Estimates for ideal, clean interfaces

Q: What does ML-predicted r²SCAN+rVV10 give for P63/mmc K3P(10-10) on R-3m CuRhO2(10-14)?
A: The separation work is 1.67 J/m2.

Q: What does ML-predicted r²SCAN+rVV10 give for the tetragonal FeNi (100)/hexagonal VB2 (10-11) interface?
A: The separation work is 3.95 J/m2.

Task: estimate the ML-predicted r²SCAN+rVV10 result for P4/nmm Ba2OTe(001) on Ibam Ba2ZnBi2(010).
Answer: separation work 0.63 J/m2

Task: estimate the ML-predicted r²SCAN+rVV10 result for Ce(111) on CoSi2(110) (fluorite structure) (remark: this method has passed no lab check, and failed one on pairs that react).
Answer: ideal work of separation (W_sep) 3.51 J/m2

Task: estimate the ML-predicted r²SCAN+rVV10 result for Pm-3m ScAl3(111) on Fm-3m Pt(111).
Answer: separation work 4.7 J/m2

Q: What does ML-predicted r²SCAN+rVV10 give for the hexagonal LaZn5 (0001)/orthorhombic Si2N2O (110) interface (remark: this method failed a lab check: work of separation)?
A: The separation work is 2.03 J/m2.

Task: estimate the ML-predicted r²SCAN+rVV10 result for the cubic Nb3Sn (100)/orthorhombic Ti9Se2 (100) interface.
Answer: separation work 3.86 J/m2

Q: What does ML-predicted r²SCAN+rVV10 give for F-43m AlAs(100) on P4/nmm PrOBr(001)?
A: The separation work is 0.59 J/m2.